ML-r²SCAN+rVV10 gives the Pt2Si(100)/In(101) interface (remark: this method failed a lab check) an interfacial cleavage energy of 2.18 J m⁻².
ML-HSE06+SOC predicts that the In0.4375Ga0.5625P/In0.75Ga0.25P heterojunction, pseudomorphic on ZnTe(001) (remark: this method failed a lab check) has a CBO (In0.75Ga0.25P relative to In0.4375Ga0.5625P) of -0.08 eV.
an ML model of a dielectric-dependent hybrid+SOC predicts that the β-AlGaSe3/β-Al0.75Ga1.25O3 heterojunction, pseudomorphic on β-Al1.25Ga0.75O3(−201) (remark: this method failed a lab check) has a VBO (β-AlGaSe3 relative to β-Al0.75Ga1.25O3) of 0.46 eV.
ML-HSE predicts that the (100) surface of Ba4W3S7 (space group Fm-3m) (from the bulk band edges) has an ionisation energy of 3.38 eV.
ML-r²SCAN+rVV10 with HSE06 band edges gives the 1L SnS2/Zn(10-10) interface (remark: this method failed a lab check) a Schottky barrier Φn of 0.18 eV.
ML-r²SCAN with HSE06 band edges gives F on S's site in YCuTeS (space group P21/c) (in the growth that favours it most) (remark: further charges may be stable) an energy of defect formation with the Fermi level at the gap centre of 1.60 eV.
ML-r²SCAN predicts that Nb5Fe2Mo5 (space group P-3m1) has a formation energy per atom of -0.02 eV/atom.
ML-r²SCAN gives a Pt3Bi gate electrode on amorphous HfO2, interfacial oxygen 4.5 nm⁻² (remark: a learned potential made the glass; this method failed a lab check) an effective work function (EWF) of 5.50 eV.
ML-r²SCAN gives Si-Y-O-N glass (cation ratio Si:Y = 93:7, N/(N+O) = 0.37) (remark: a learned potential made the glass) an energy of formation (E_form) of -2.17 eV/atom.
ML-r²SCAN predicts that VMo5Cr4 (space group P4/m) has a plasma frequency of 5.33 eV.
ML-r²SCAN+D3 gives Al–As–S glass (6 at.% Al, 31 at.% As and 63 at.% S) (remark: a learned potential made the glass) an estimated Eg (without band tails) of 2.04 eV.
ML-r²SCAN+rVV10 gives P-3m1 ZrS2(0001) on Cmcm SnSe(010) (remark: this method failed a lab check) a work of separation (WoS) of 0.35 J m⁻².
ML-r²SCAN+rVV10 gives Sr2LiYAgF13 (space group Pnma) a static εr of 9.1.
ML-r²SCAN+rVV10 gives Ba3Bi2 (space group R-3c) a formation energy per atom of -1.11 eV/atom.
ML-r²SCAN+rVV10 predicts that Fm-3m SrSe(100) on Fm-3m Ar(111) (remark: this method failed a lab check) has a work of separation (WoS) of 0.15 J m⁻².
ML-HSE06 on a learned potential's paths predicts that zinc interstitial migration in zinc(II) selenide (space group P63mc) (ion charge: 2, path: the easiest) has an activation energy for migration of 0.51 eV.